Predictions of a model fitted to DFT (not first-principles results):

When MgPtAuAl5 [Imm2] is calculated with ML-r²SCAN, the bulk modulus is 104 GPa.
We ran ML-r2SCAN+U on DyInFe2O4 [P-1] and found that its bulk modulus is 92 GPa.
When Sr2Zr6Ni3P2Pt [P2/m] is calculated with ML-r2SCAN+rVV10, the bulk modulus is 94 GPa.
We ran ML-r²SCAN on BaCd3Mo4S12 [P4/mmm] and found that its bulk modulus is 58 GPa.
When ZnInGeN3 [Pna21] is calculated with ML-r²SCAN, the bulk modulus is 167 GPa.
We ran ML-r²SCAN on Er2ZrTi3Zn3Ni20 [C2/m] and found that its bulk modulus is 177 GPa.
When NiSi2Se4 [Cm] is calculated with ML-r²SCAN, the bulk modulus is 23.2 GPa.
We ran ML-r2SCAN+rVV10 on HgCd3O2F4 [Ibca] and found that its bulk modulus is 110 GPa.
We ran ML-r2SCAN+U on Ga3V5O12 [I212121] and found that its bulk modulus is 199 GPa.
We ran ML-r2SCAN+rVV10 on Li2MgCl4 [Fd-3m] and found that its bulk modulus is 34.3 GPa.
When La2Zn2Ga [C2/m] is calculated with ML-r²SCAN, the bulk modulus is 51.8 GPa.
When BiHf7Si7BO32 [P-42m] is calculated with ML-r²SCAN, the bulk modulus is 227 GPa.